Crystal & Symmetry & Theory & Remark & Result \\
\hline
Sn(100) coating on BiOCl(001) & - & ML-r2SCAN+rVV10 with HSE06 band edges & - & n-type Schottky barrier -0.08 eV \\
ordered Sr$_{0.5}$Ca$_{1.5}$AgBi$_{3}$ & R3m & ML-DFT-r2SCAN & - & estimated bandgap energy 0.00 eV \\
Ni$_{3}$Pt electrode on amorphous HfO$_{2}$, with 7 O/nm² at the interface & - & ML-DFT-r2SCAN & a learned potential made the glass; this method failed a lab check & eWF 5.75 eV \\
Sr2TlSbO6 & P3m1 & ML-DFT-r2SCAN & - & total (electronic + ionic) dielectric constant 17.5 \\
InPd$_{2}$Rh$_{2}$ (1 0 0) & C2/c & ML-DFT-r2SCAN & - & work function 4.65 eV \\
I$_{2}$O$_{11}$Si$_{3}$ & P31m & ML-r2SCAN+rVV10 & without LO-TO splitting & highest Γ-point phonon frequency 1115 cm-1 \\
melt-quenched amorphous Ba$_{55}$B$_{31}$C$_{8}$N$_{6}$ (at.%, mass density 2.080 g cm⁻³) & - & ML-r2SCAN+rVV10 & a learned potential made the glass & formation energy -0.28 eV/atom \\
Os(0001) coating on YF$_{3}$(010) & - & ML-r2SCAN+rVV10 with HSE06 band edges & - & n-type Schottky barrier 4.05 eV \\
TiSe on AlSb(110) & - & ML-DFT-r2SCAN & - & interfacial energy σ 0.69 J m⁻² \\
melt-quenched amorphous GeO$_{0.84}$N$_{0.77}$ & - & ML-DFT-r2SCAN & a learned potential made the glass & dielectric constant κ (static) 9.6 \\
melt-quenched amorphous Si$_{24}$Te$_{60}$Se$_{16}$ (at.%) & - & an ML model of a learned potential & - & specific mass 4.36 g/cc \\
MoPt$_{15}$Se$_{16}$ & Fmm2 & ML-DFT-r2SCAN & - & free-carrier plasma frequency 1.23 eV \\